Properties predicted by machine learning (not first-principles results)

[ML-r2SCAN shifted to the HSE06 gap] BiGa3O6 (C2/m, No. 12): direct absorption edge (α = 10 μm⁻¹) = 4.8 eV
[ML-r2SCAN] TiNb14Pt (Cm): Debye temperature = 280 K
[ML-r2SCAN+rVV10 with HSE06 band edges] R-3 Y6WO12(11-20)/F-43m ZnSe(110) interface: conduction band offset of the film with respect to the substrate = 0.9 eV
[ML-r2SCAN] Nb2VRu9 (P4/mmm, No. 123): mean atomic volume = 14 Å³ per atom
[ML-r2SCAN with HSE06 band edges] YSbO4 (C2/c, No. 15), missing O atom (V_O), in the growth that favours it most (remark: further charges may be stable): formation energy (charge 0, Fermi level at VBM) = 1.4 eV
[ML-r2SCAN with HSE06 band edges] ordered GaAs0.75P0.25 (P-43m, No. 215), S-for-As substitution (S_As) (remark: further charges may be stable): (0/−) charge transition level below the CBM = 0.0 eV
[ML-HSE06] C12H22HfO14 (Cc, No. 9): αe = 30 Å³ per formula unit
[ML-r2SCAN shifted to the HSE06 gap] CsBaAl3O6 (P321, No. 150): refractive index n in the crystallographic c direction at λ = 589 nm = 1.7